Surrogate-model predictions

| Compound | Space group | System | Functional | Remark | Result |
|---|---|---|---|---|---|
| antiferrodistortive TiSrO3 | - | aluminum incorporated on the titanium sublattice complexed with tantalum incorporated on the strontium sublattice | estimated HSE06 | - | Eb (Al_Ti′ + Ta_Sr^• -> (Al_Ti–Ta_Sr)^×, positive if bound) 0.03 eV |
| monoclinic HfO2 | P21/c | niobium incorporated on the hafnium sublattice complexed with silicon incorporated on the oxygen sublattice | ML-estimated HSE06 | - | Eb (EF at the CBM, positive if bound) 0.2 eV |
| 2H-MoS2 | - | aluminum incorporated on the molybdenum sublattice complexed with iron incorporated on the molybdenum sublattice | surrogate HSE06 | shallow levels aren't counted | (3-/2-) charge transition level above the VBM 1.13 eV |
| ZnTe | F-43m | Mg migration by the interstitial mechanism, zinc-blende, charge +2 | estimated r²SCAN | - | migration barrier 0.75 eV |
| diamond-cubic Si | - | interstitial aluminum (Al_i) diffusion, q = +3 | estimated r²SCAN | - | migration barrier 1.09 eV |
| cubic diamond (C) | - | gold substitutional complexed with a gold substitutional | ML-HSE06 | shallow levels aren't counted | (1-/0) charge transition level above the VBM 2.1 eV |
| α-Al2O3 | R-3c | copper in an interstitial position complexed with nitrogen in an interstitial position | ML-predicted HSE06 | shallow levels aren't counted | (1+/2+) charge transition level above the VBM 2.56 eV |
| hexagonal La2O3 | P-3m1 | lithium incorporated on the lanthanum sublattice complexed with cobalt in an interstitial position | ML-HSE06 | shallow levels aren't counted | (0/1+) charge transition level above the VBM 2.01 eV |
| low quartz (SiO2) | - | vacancy on the silicon sublattice complexed with iron in an interstitial position | ML-predicted HSE06 | shallow levels aren't counted | (1-/0) charge transition level above the VBM 4.02 eV |
| monoclinic ZrO2 | P21/c | barium incorporated on the zirconium sublattice complexed with carbon incorporated on the zirconium sublattice | ML-HSE06 | - | Eb (Fermi level at the host's own trapped hole's level, positive if bound) 0.83 eV |
| c-BAs | - | antisite arsenic on the boron sublattice complexed with nickel in an interstitial position | estimated HSE06 | - | Eb (EF at the VBM, positive if bound) 0.02 eV |
| zinc-blende GaAs | F-43m | As on Ga's site next to interstitial Na | ML-HSE06 | shallow levels aren't counted | (2+/3+) charge transition level above the VBM 0.06 eV |
| 3C-SiC | F-43m | antisite carbon on the silicon sublattice complexed with lithium in an interstitial position | ML-predicted HSE06 | - | Eb (C_Si^× + Li_i^• -> (C_Si–Li_i)^•, positive if bound) 0.37 eV |
| ordered zinc-blende Si0.5Ge0.5 | - | interstitial cobalt (Co_i) diffusion, q = 0 | estimated r²SCAN | - | migration barrier 0.39 eV |
| beta-Ga2O3 | - | carbon incorporated on the oxygen sublattice complexed with fluorine in an interstitial position | ML-predicted HSE06 | shallow levels aren't counted | (0/1+) charge transition level above the VBM 2.76 eV |
| ordered Hf0.5Zr0.5O2 | Pc | silver incorporated on the zirconium sublattice complexed with nitrogen incorporated on the oxygen sublattice, ordered arrangement of the alloy atoms | ML-estimated HSE06 | - | Eb (Ag_Zr′′ + N_O^••• -> (Ag_Zr–N_O)^•, positive if bound) 2.98 eV |